Surrogate-model predictions

Within ML-estimated HSE06, I(O) diffusing via V(O) in charge state +1 in ZrO2 (tetragonal) is found to have a migration enthalpy of 3.79 eV.

Within ML-estimated r2SCAN, the interstitial B atom carrying total charge +1 in CaF2 (fluorite-type) is found to have a diffusion barrier of 0.98 eV.

The Ga interstitial in the +3 charge state in zircon, ZrSiO4 was studied in ML-estimated r2SCAN, where its activation energy for migration equals 0.3 eV.

Within surrogate r2SCAN, Zn_int^+1 in β-Si3N4 is found to have a migration barrier of 0.13 eV.

Within ML-estimated HSE06, Fe substituting Zn and migrating via a Zn vacancy [+1] in zinc-blende ZnSe is found to have a migration energy of 1.73 eV.

Vacancy-mediated K_Al (V_Al partner) in Al (fcc) was studied in ML-estimated r2SCAN, where its migration barrier equals 1.24 eV.

Within ML-predicted HSE06, Sb_int^+1 in C in Fd-3m (diamond-cubic) is found to have a kinetic barrier to long-range diffusion of 4.88 eV.

Ru in interstitial configuration, q = +1 in BN (zinc-blende) was studied in estimated r2SCAN, where its kinetic barrier to long-range diffusion equals 1.59 eV.

As interstitial [-1] in In2O3 (bixbyite) was studied in ML-HSE06, where its migration barrier equals 1.42 eV.

Within ML-estimated r2SCAN, Zn on Si moving with a neighbouring V_Si in CoSi2 (fluorite-type) is found to have a migration barrier of 1.83 eV.

Interstitial Ti with charge +2 in GaSb (zinc-blende) was studied in estimated HSE06, where its migration energy equals 1.28 eV.

Fe_int(+1) in HfO2 (monoclinic) was studied in estimated r2SCAN, where its migration barrier equals 2.86 eV.

Within ML-estimated HSE06, O-site Se with an adjacent O vacancy, q = 0 in Ga2O3 (β-phase) is found to have a migration energy of 3.84 eV.

Within ML-predicted r2SCAN, Cl_int, q = +1 in Y2O3 (bixbyite) is found to have a rate-limiting migration barrier of 1.66 eV.

Ta_i in the +2 charge state in zinc-blende AlAs was studied in estimated r2SCAN, where its migration barrier equals 2.02 eV.

Within surrogate r2SCAN, C_O bound to a nearest-neighbour O vacancy carrying total charge 0 in SnO (tetragonal) is found to have an activation energy for migration of 1.52 eV.

Within ML-estimated HSE06, the +1 state of Mn atom at an interstitial site in germanium is found to have an energy barrier for diffusion (excluding formation) of 0.34 eV.

Within surrogate HSE06, the Mn_Si–V_Si complex carrying total charge 0 in SiC in F-43m (3C) is found to have a kinetic barrier to long-range diffusion of 4.99 eV.

Within surrogate HSE06, diffusing Sn interstitials in charge state +4 in Sc2O3 in Ia-3 (bixbyite) is found to have a migration barrier of 2.21 eV.

Mobile interstitial Fe [+3] in ZnO in P63mc (wurtzite) was studied in surrogate r2SCAN, where its migration barrier equals 0.97 eV.

Within estimated HSE06, P_O + V_O complex with charge -1 in Al2O3 (θ-phase) is found to have an activation energy for migration of 4.46 eV.

Within ML-estimated HSE06, the N interstitial, q = +2 in GeO2 (rutile) is found to have a kinetic barrier to long-range diffusion of 1.32 eV.

Fe on interstitial sites in charge state +1 in Cu2O (cuprite) was studied in estimated r2SCAN, where its long-range migration barrier equals 0.23 eV.

Within surrogate r2SCAN, migration of interstitial palladium in GaAs in F-43m (zinc-blende, charge 0) is found to have an activation energy for migration of 0.32 eV.